Surrogate-model predictions

| compound | symmetry | system | functional | remark | result |
|---|---|---|---|---|---|
| rhombohedral lanthanum aluminate | R-3c, No. 167 | carbon-potassium pair (C_Al–K_Al) | ML-estimated HSE06 | shallow levels aren't counted | (+/0) defect level above the top of the valence band 1.42 eV |
| alpha-Al2O3 | R-3c | Sr on Al's site next to interstitial Li | ML-HSE06 | shallow levels aren't counted | (0/2-) defect level above the top of the valence band 7.89 eV |